ML-r2SCAN with HSE06 band edges gives the Si(111)/Ti2Pd3 interface, with segregated Al (remark: this method failed a lab check) a p-type Schottky barrier height of 0.58 eV.
ML-r2SCAN with HSE06 band edges gives the AlSb(001)/HfW2 interface (remark: this method failed a lab check) a p-type Schottky barrier height of 0.62 eV.
ML-r2SCAN with HSE06 band edges gives the Ga2AsP(001)/ScGa interface (remark: this method failed a lab check) a p-type Schottky barrier height of 1.03 eV.
ML-r2SCAN with HSE06 band edges gives the O-terminated diamond(100)/Mo interface (remark: this method failed a lab check) a p-type Schottky barrier height of 2.05 eV.
ML-r2SCAN with HSE06 band edges gives the AlP(001)/PtSn interface (remark: this method failed a lab check) a p-type Schottky barrier height of 1.42 eV.
ML-r2SCAN with HSE06 band edges predicts that the β-Ga2O3(100)/Hf2Ga3 interface (remark: this method failed a lab check) has a p-type Schottky barrier height of 4.10 eV.
ML-r2SCAN with HSE06 band edges predicts that the AlGaN2(000-1)/HfNi2Ga interface (remark: this method failed a lab check) has a p-type Schottky barrier height of 2.42 eV.
ML-r2SCAN with HSE06 band edges gives the Ge(110)/Ni3B interface (remark: this method failed a lab check) a p-type Schottky barrier height of 0.11 eV.
ML-r2SCAN with HSE06 band edges predicts that the BeTe(001)/ScCu2Ga interface (remark: this method failed a lab check) has a p-type Schottky barrier height of 0.99 eV.
ML-r2SCAN with HSE06 band edges gives HfRh3 on AlP(001) (remark: this method failed a lab check) a p-type Schottky barrier height of 1.59 eV.
ML-r2SCAN with HSE06 band edges predicts that Hf3Rh5 on c-BN(001) (remark: this method failed a lab check) has a p-type Schottky barrier height of 2.45 eV.
ML-r2SCAN with HSE06 band edges predicts that V3Pd on AlN(000-1) (remark: this method failed a lab check) has a p-type Schottky barrier height of 3.54 eV.
ML-r2SCAN with HSE06 band edges predicts that the BAs(001)/ScNi2 interface (remark: this method failed a lab check) has a p-type Schottky barrier height of 0.70 eV.
ML-r2SCAN with HSE06 band edges gives the O-terminated diamond(110)/Nb3Sb interface (remark: this method failed a lab check) a p-type Schottky barrier height of 1.93 eV.
ML-r2SCAN with HSE06 band edges predicts that Mo3P on Si(111) (remark: this method failed a lab check) has a p-type Schottky barrier height of 0.61 eV.
ML-r2SCAN with HSE06 band edges gives Sc2Pt on N-terminated diamond(001) (remark: this method failed a lab check) a p-type Schottky barrier height of 1.70 eV.
ML-r2SCAN with HSE06 band edges gives RhGa on AlGaSb2(110) (remark: this method failed a lab check) a p-type Schottky barrier height of 0.38 eV.
ML-r2SCAN with HSE06 band edges predicts that the diamond(111)/CaAu5 interface (remark: this method failed a lab check) has a p-type Schottky barrier height of 1.37 eV.
ML-r2SCAN with HSE06 band edges gives Cu2As on GaN(000-1) (remark: this method failed a lab check) a p-type Schottky barrier height of 1.37 eV.
ML-r2SCAN with HSE06 band edges predicts that Fe3Ga on β-Ga2O3(001) (remark: this method failed a lab check) has a p-type Schottky barrier height of 3.42 eV.
ML-r2SCAN with HSE06 band edges predicts that Ta2B on Si(110), with segregated In (remark: this method failed a lab check) has a p-type Schottky barrier height of 0.70 eV.
ML-r2SCAN with HSE06 band edges predicts that the Ge(111)/PtZn interface (remark: this method failed a lab check) has a p-type Schottky barrier height of 0.01 eV.
ML-r2SCAN with HSE06 band edges predicts that the ZnTe(110)/Pt3Zn interface (remark: this method failed a lab check) has a p-type Schottky barrier height of 0.82 eV.
ML-r2SCAN with HSE06 band edges predicts that the 4H-SiC(0001)/Gd5Si3 interface (remark: this method failed a lab check; 4f levels left out) has a p-type Schottky barrier height of 2.09 eV.
ML-r2SCAN with HSE06 band edges predicts that LaRh2 on Si(001) (remark: this method failed a lab check) has a p-type Schottky barrier height of 0.61 eV.
ML-r2SCAN with HSE06 band edges predicts that the GaN(000-1)/PdSb2 interface (remark: this method failed a lab check) has a p-type Schottky barrier height of 1.60 eV.
ML-r2SCAN with HSE06 band edges predicts that the InP(100)/YB12 interface (remark: this method failed a lab check) has a p-type Schottky barrier height of 1.20 eV.
ML-r2SCAN with HSE06 band edges gives the Si(100)/Pt3Sn interface, with segregated Pt (remark: this method failed a lab check) a p-type Schottky barrier height of 0.41 eV.
ML-r2SCAN with HSE06 band edges predicts that the c-BN(001)/Pt2Ge interface (remark: this method failed a lab check) has a p-type Schottky barrier height of 2.48 eV.
ML-r2SCAN with HSE06 band edges gives the 4H-SiC(000-1)/FeB4 interface (remark: this method failed a lab check) a p-type Schottky barrier height of 2.10 eV.
ML-r2SCAN with HSE06 band edges predicts that the Si(110)/AuZn interface (remark: this method failed a lab check) has a p-type Schottky barrier height of 0.36 eV.
ML-r2SCAN with HSE06 band edges gives the 3C-SiC(110)/CaGe2 interface (remark: this method failed a lab check) a p-type Schottky barrier height of 1.52 eV.